Machine-learning estimates, not calculations

Compound & Method & W_sep [J m-2] \\
\hline
Cu₃TaS₄(110) with a KMgF₃(110) overlayer & surrogate r2SCAN+rVV10 & 0.7 \\